# Estimates from a network trained on simulations for real and hypothetical materials

Li₂ZnGeO₄ [Pmn2₁, #31] by ML-r2SCAN => conduction-band effective mass 0.41 m0
NaHSe [Pbca, #61] by ML-r2SCAN => conduction-band effective mass 0.33 m0
Fe₂Al₅IrO₁₂ [P1̄, #2] by ML-HSE06 with spin-orbit coupling where it matters, over all directions => conduction-band effective mass 17.2 m0
Ga4GeC4 [P63mc] by ML-r2SCAN => conduction-band effective mass 0.238 m0
Na₃PdGa₃O₈ [R3̄m, #166] by ML-r2SCAN => conduction-band effective mass 1.03 m0
NaAg3Sc4S8 [C2] by ML-r2SCAN+rVV10 => conduction-band effective mass 0.94 m0
Li₂AmF₆ [P3̄1m, #162] by ML-r2SCAN+rVV10 => conduction-band effective mass 25.9 m0
NaCrH₄ [C2/c, #15] by ML-r2SCAN+U+rVV10 => conduction-band effective mass 1.30 m0
KAmGeS4 [P21] by ML-r2SCAN+rVV10 => conduction-band effective mass 10.5 m0
LiAlGe [F-43m] by ML-r2SCAN => conduction-band effective mass 0.28 m0
Pb5GeBr12 [C2/m] by ML-r2SCAN+rVV10 => conduction-band effective mass 0.51 m0
SrSbS [C2/m, #12] by ML-r2SCAN => conduction-band effective mass 0.266 m0
ordered Ba₀.₇₅Ca₂.₂₅ScNb₃N₈ [Ama2, #40] by ML-r2SCAN => conduction-band effective mass 0.66 m0
InSb₃O₆ [Pbca, #61] by ML-r2SCAN+rVV10 => conduction-band effective mass 0.79 m0
NaYCoWO6 [P21] by ML-r2SCAN+U => conduction-band effective mass 9.3 m0
C18H16BrNO2 [P2/c] by ML-r2SCAN+rVV10 => conduction-band effective mass 6.4 m0